Cu3Se2 on SiGe(001) was studied in ML-r²SCAN, where its interfacial energy equals 0.36 J/m^2. Within ML-r²SCAN, the Lu3Si5/InAs(110) interface is found to have an interfacial energy of 0.06 J/m^2. Within ML-r²SCAN, VPd2 on InGaAs2(110) is found to have an interfacial energy of 0.28 J/m^2. the ZrGe/CdTe(001) interface was studied in ML-r²SCAN, where its interfacial energy equals 0.51 J/m^2. Within ML-r²SCAN, the HfRh/BAs(001) interface is found to have an interfacial energy of 0.48 J/m^2. Within ML-r²SCAN, ScNi5 on GaP(110) is found to have an interfacial energy of -0.11 J/m^2. Within ML-r²SCAN, the ZrRh3/Ga2AsSb(110) interface is found to have an interfacial energy of 0.19 J/m^2. ScSb on β-Ga2O3(100) was studied in ML-r²SCAN, where its interfacial energy equals -3.21 J/m^2. Within ML-r²SCAN, the ZrPt3/ZnTe(001) interface is found to have an interfacial energy of 1.12 J/m^2. the YNi5/BeTe(110) interface was studied in ML-r²SCAN, where its interfacial energy equals 0.25 J/m^2. Within ML-r²SCAN, the PdBi2/In2AsP(001) interface is found to have an interfacial energy of 0.65 J/m^2. ZrGe2 on CdSe(0001) was studied in ML-r²SCAN, where its interfacial energy equals -0.61 J/m^2. the TiSe/Ga2AsP(110) interface was studied in ML-r²SCAN, where its interfacial energy equals 0.78 J/m^2. In on AlAs(001) was studied in ML-r²SCAN, where its interfacial energy equals 0.42 J/m^2. the Yb3Ge5/3C-SiC(110) interface was studied in ML-r²SCAN, where its interfacial energy equals 2.27 J/m^2. Within ML-r²SCAN, the WGe2/AlGaN2(000-1) interface is found to have an interfacial energy of 2.13 J/m^2. the PdPb2/InP(001) interface was studied in ML-r²SCAN, where its interfacial energy equals 0.63 J/m^2. Within ML-r²SCAN, the YB2/CdSe(000-1) interface is found to have an interfacial energy of -0.56 J/m^2. Within ML-r²SCAN, the Nb/N-terminated diamond(110) interface is found to have an interfacial energy of 4.17 J/m^2. the ScH2/AlGaAs2(001) interface was studied in ML-r²SCAN, where its interfacial energy equals 0.12 J/m^2. the NbTe2/Si(001) interface, with Be segregated at the interface was studied in ML-r²SCAN, where its interfacial energy equals 0.92 J/m^2. Os on CdSe(0001) was studied in ML-r²SCAN, where its interfacial energy equals 1.94 J/m^2. PdBi2 on AlN(10-10) was studied in ML-r²SCAN, where its interfacial energy equals 2.29 J/m^2. the Hf3Rh5/AlAs(110) interface was studied in ML-r²SCAN, where its interfacial energy equals 0.85 J/m^2. Within ML-r²SCAN, the TaIr3/SiGe(110) interface is found to have an interfacial energy of 0.58 J/m^2. Within ML-r²SCAN, the VGe2/GaAs(001) interface is found to have an interfacial energy of 1.12 J/m^2. the Re/Si(001) interface, with As segregated at the interface was studied in ML-r²SCAN, where its interfacial energy equals 1.02 J/m^2. the TiAl/GaAs(001) interface was studied in ML-r²SCAN, where its interfacial energy equals 0.36 J/m^2. Within ML-r²SCAN, the TiPdGe/InAlAs2(001) interface is found to have an interfacial energy of 0.74 J/m^2. Within ML-r²SCAN, the Pt3In/GaAs(110) interface is found to have an interfacial energy of 0.29 J/m^2. Within ML-r²SCAN, the YGa2/ZnTe(110) interface is found to have an interfacial energy of 0.17 J/m^2. BeAu on AlGaAs2(001) was studied in ML-r²SCAN, where its interfacial energy equals 0.81 J/m^2.